ML-r2SCAN+U gives rhombohedral SrFe4V2O12 (R-3) a shear elastic modulus of 47.9 GPa.
ML-DFT-r2SCAN gives Ta11O2 (P1) a shear elastic modulus of 81 GPa.